Calculated results with some random noise added

With approximate HSE, we obtain for a substitutional sulfur atom adjacent to nickel in an interstitial position in silicon (remark: S_Si–Ni_i(-1) has rearranged away from the named sites) a charge-state transition level (0/−1) referenced to the VBM of 1.18 eV. Calculations on a substitutional tungsten impurity at the hafnium site adjacent to a hafnium-site vacancy in monoclinic ordered Hf₀.₅Zr₀.₅O₂ (space group Pc) (ordered alloy) with approximate HSE (remark: W_Hf–v_Hf(-4) may not be converged; W_Hf–v_Hf(-5) may not be converged; W_Hf–v_Hf can rearrange into a lower defect; a level of W_Hf–v_Hf may be missing) yield a charge-state transition level (−4/−5) referenced to the VBM of 4.96 eV. Calculations on C on O's site next to C on O's site in α-Al2O3 (space group R-3c) with approximate HSE (remark: a level of C_O–C_O may be missing) yield a charge-state transition level (0/−1) referenced to the VBM of 4.89 eV. Calculations on a substitutional calcium impurity at the hafnium site adjacent to a substitutional indium impurity at the hafnium site in monoclinic hafnia (space group P2₁/c) with approximate HSE (remark: the host may rearrange around Ca_Hf–In_Hf(-1)) yield a charge-state transition level (−1/−3) referenced to the VBM of 1.74 eV. Calculations on a substitutional fluorine impurity at the oxygen site adjacent to a substitutional magnesium impurity at the silicon site in α-quartz silicon dioxide with approximate HSE (remark: the host may rearrange around F_O–Mg_Si(+2); the host may rearrange around F_O–Mg_Si(+1)) yield a charge-state transition level (+2/+1) referenced to the VBM of 0.22 eV.